Crystal & Symmetry & Case & Functional & Remark & Result \\
\hline
hexagonal B6WZr2 & #191 & - & ML-DFT-r2SCAN & - & E_f -0.74 eV per atom \\
cubic CaCdMoO6Sr & #216 & - & ML-DFT-HSE06 & - & optical dielectric constant 4.37 \\
LiB5O7(OH)2 & R3 & - & ML-DFT-r2SCAN & - & hole effective mass mp* 10.5 m0 \\
(MgO)0.74(TeO2)0.26 glass & - & - & ML-DFT-r2SCAN & a learned potential made the glass & formation energy per atom (ΔEf) -2.40 eV per atom \\
Ag & - & manganese dissolved at low concentration & ML-DFT-r2SCAN & - & solution energy E_sol (elemental solute reference) 0.21 eV \\
Sb16Se21S3 & P-1 & interstitial P & an ML model of the study of a defect (r2SCAN+rVV10, against HSE06's band edges) & further charges may be stable & formation energy of the defect with the Fermi level at mid-gap, under growth conditions that favour it 1.24 eV \\
orthorhombic MgO5Ti2 & #63 & - & ML-DFT-r2SCAN & - & average linear thermal expansivity at T = 300 K 6.9 ppm/°C \\
Pm-3m SrHg (100) on a P4_2/mnm SnO2 (100) substrate, lattice match 3 & - & - & ML-r2SCAN+rVV10 & this method failed a lab check & work of separation 2.39 J/m^2 \\
rhombohedral Cs2O & #166 & - & ML-DFT-HSE06 & - & estimated energy gap 2.16 eV \\
(K2O)0.408(SiO2)0.493(WO3)0.099 glass & - & - & ML-r2SCAN+rVV10 & a learned potential made the glass & formation energy per atom (E_form) -2.58 eV per atom \\
Cu3W on top of Al2O3 & - & - & ML-DFT-r2SCAN & a learned potential made the glass & work of adhesion Wad for rigid separation 1.17 J/m^2 \\
hexagonal B6ScV2(11-26) & #191 & - & ML-DFT-r2SCAN & - & vacuum work function 4.23 eV \\
Pm-3n Nb3Au (100) on top of Fddd Ag2SO4 (001) & - & - & ML-r2SCAN+rVV10 with HSE06 band edges & this method failed a lab check & n-type barrier height 0.90 eV \\
monoclinic PdSe6Ti2 & #12 & - & ML-r2SCAN+rVV10 & - & G 18.5 GPa \\
orthorhombic Ba2Ga3Ge & #69 & - & ML-DFT-r2SCAN & - & incompressibility 45.3 GPa \\
triclinic C8H8ClMnRh2 & #2 & - & ML-r2SCAN+rVV10 & - & CBM effective mass 5.7 m0 \\